Estimates, from a fitted model

Columns: ML-estimated mean atomic volume [Å³]; ML-estimated formation enthalpy [eV/atom]; ML-estimated Debye temperature θ_D [K]; ML-estimated bulk modulus [GPa]; ML-estimated heat conductivity [W/(cm K)]
Ca3GeCl2Se4 = 26.1, -1.75, 240, 36, 0.0104
Y3Cl5 = 26.7, -2.21, 250, 30, 0.0178
Ca2NBrO3 = 16.77, -2.05, 310, 43, 0.0206
Lu4Hf2.85Pt0.15O12 = 12.49, -3.79, 420, 180, 0.0212
Cs3Bi1.9Sb0.1Br9 = 38.5, -1.36, 120, 13, 0.00231
ZnNiTeCl2O3 = 17.45, -1.28, 260, 38, 0.0154
Li2Ca2BH9 = 9.60, -0.47, 590, 38, 0.0360
PH11AuC6N3O2 = 10.50, -0.22, 240, 12, 0.0193
Nb5In0.85Sn0.15 = 18.39, -0.08, 280, 170, 0.106
VFeH4NFO4 = 9.71, -1.42, 400, 47, 0.0169
GaH14Ag4N2F5 = 10.20, -0.77, 240, 28, 0.0081
SmAs3H5NO10 = 11.72, -1.49, 320, 42, 0.0130
Mg3In2N4 (#14) = 13.29, -0.57, 490, 120, 0.096
Ho2B4Mn3S12 = 18.63, -1.11, 320, 65, 0.0190
SrSm2CuO5 = 13.76, -3.01, 400, 130, 0.0229
NaFe6Ge5 (#166) = 14.19, -0.13, 390, 120, 0.0493
C10H5ClN2 = 11.15, 0.10, 300, 14, 0.0374
MnH3C2Br2F0.82O1.18 = 15.97, -0.85, 200, 15, 0.0155
AlWN3 (#161) = 10.35, -0.75, 520, 200, 0.130
Au7SnSe5I = 25.2, -0.10, 120, 32, 0.0057
CaFeIn4 = 22.3, -0.23, 230, 62, 0.143
K5LiSi2NiO8 = 15.33, -2.37, 390, 51, 0.0119
Sr2GdV3O11 = 14.43, -2.98, 370, 80, 0.0193
RbMgVF6 = 14.18, -3.42, 380, 53, 0.0219
Pr2PbGe2 = 25.4, -0.81, 210, 65, 0.082
K3Ge2GdPd7 = 20.5, -0.49, 200, 63, 0.185
Si8Ru11 = 13.09, -0.51, 430, 240, 0.099
SmCuPt3 = 17.08, -0.71, 260, 160, 0.278
Ca3Hf3AgF20 = 15.44, -3.78, 300, 49, 0.0154
C16H16Cl4N2O6Re = 11.73, -0.31, 250, 12, 0.0200
CeYS3 (#62) = 23.3, -2.40, 300, 80, 0.0128
Ge2Te4Au7 = 23.2, -0.08, 130, 53, 0.00432